Learned estimates of DFT results for real and hypothetical materials:

- junction between In0.5Ga0.5As and In0.4375Al0.5625As (substrate: GaSb(001)): ML-HSE06+SOC (remark: this method failed a lab check) electron barrier from the first layer into the second 0.61 eV
- junction between ZnS0.5625Te0.4375 and Si0.625Ge0.375 (substrate: Ge(001)): ML-HSE06+SOC (remark: this method failed a lab check) electron barrier from the first layer into the second -0.62 eV
- junction between GaP and Al0.6875Ga0.3125As0.5625P0.4375 (substrate: GaAs0.125P0.875(110)): ML-HSE06+SOC (remark: this method failed a lab check) electron barrier from the first layer into the second -0.45 eV
- junction between AlAs and Zn0.625Mg0.375Se (substrate: In0.8125Al0.1875P(001)): ML-HSE06+SOC (remark: this method failed a lab check) electron barrier from the first layer into the second -0.07 eV
- junction between GaAs0.25Sb0.75 and Al0.5625Ga0.4375As (substrate: Al0.6875Ga0.3125As(001)): ML-HSE06+SOC (remark: this method failed a lab check) electron barrier from the first layer into the second 0.14 eV
- In0.3125Al0.6875As/GaAs0.125Sb0.875 on InP(001): ML-HSE06+SOC (remark: this method failed a lab check) electron barrier from the first layer into the second 0.03 eV
- junction between CdS and Si (substrate: Si0.75Ge0.25(110)): ML-HSE06+SOC (remark: this method failed a lab check) electron barrier from the first layer into the second 0.35 eV
- junction between GaP and AlP0.9375Sb0.0625 (substrate: In0.0625Al0.9375P(001)): ML-HSE06+SOC (remark: this method failed a lab check) electron barrier from the first layer into the second -0.52 eV
- Zn0.1875Cd0.8125Se0.5625Te0.4375/AlAs0.3125Sb0.6875 on InAs(001): ML-HSE06+SOC (remark: this method failed a lab check) electron barrier from the first layer into the second 0.75 eV
- junction between AlSb and In0.875Ga0.125As (substrate: InP(001)): ML-HSE06+SOC (remark: this method failed a lab check) electron barrier from the first layer into the second -1.03 eV
- junction between Zn0.25Mg0.75S0.9375Se0.0625 and GaAs (substrate: InP(001)): ML-HSE06+SOC (remark: this method failed a lab check) electron barrier from the first layer into the second -0.72 eV
- junction between In0.8125Al0.1875As0.5P0.5 and InP (substrate: AlAs0.5Sb0.5(001)): ML-HSE06+SOC (remark: this method failed a lab check) electron barrier from the first layer into the second -0.02 eV
- GaAs/Si on AlAs0.25P0.75(001): ML-HSE06+SOC (remark: this method failed a lab check) electron barrier from the first layer into the second -0.61 eV
- junction between Al0.6875Ga0.3125Sb and Al0.0625Ga0.9375As (substrate: InAs(001)): ML-HSE06+SOC (remark: this method failed a lab check) electron barrier from the first layer into the second -1.08 eV
- GaAs/Al0.5625Ga0.4375As0.6875P0.3125 on GaAs(001): ML-HSE06+SOC (remark: this method failed a lab check) electron barrier from the first layer into the second 0.17 eV
- junction between GaP and In0.125Al0.875P (substrate: AlAs(001)): ML-HSE06+SOC (remark: this method failed a lab check) electron barrier from the first layer into the second -0.19 eV
- junction between In0.25Ga0.75As and AlAs (substrate: InP(001)): ML-HSE06+SOC (remark: this method failed a lab check) electron barrier from the first layer into the second 0.55 eV
- junction between Si0.4375Ge0.5625 and Si0.53125Ge0.40625Sn0.0625 (substrate: GaAs(110)): ML-HSE06+SOC (remark: this method failed a lab check) electron barrier from the first layer into the second -0.04 eV
- junction between In0.1875Ga0.8125As and Al0.75Ga0.25As0.875Sb0.125 (substrate: GaAs(001)): ML-HSE06+SOC (remark: this method failed a lab check) electron barrier from the first layer into the second 0.38 eV
- junction between InP and MgSe (substrate: InP(001)): ML-HSE06+SOC (remark: this method failed a lab check) electron barrier from the first layer into the second 0.79 eV
- GaAs/Al0.5625Ga0.4375As0.8125Sb0.1875 on GaAs(001): ML-HSE06+SOC (remark: this method failed a lab check) electron barrier from the first layer into the second 0.26 eV
- Zn0.8125Mg0.1875Se0.0625Te0.9375/Zn0.75Mg0.25S0.125Te0.875 on CdS0.5Se0.5(001): ML-HSE06+SOC (remark: this method failed a lab check) electron barrier from the first layer into the second -0.11 eV
- junction between ZnS0.5625Te0.4375 and GaAs0.875Sb0.125 (substrate: GaAs(001)): ML-HSE06+SOC (remark: this method failed a lab check) electron barrier from the first layer into the second -0.45 eV
- junction between CdS and InAs0.8125Sb0.1875 (substrate: CdS0.125Se0.875(001)): ML-HSE06+SOC (remark: this method failed a lab check) electron barrier from the first layer into the second -0.33 eV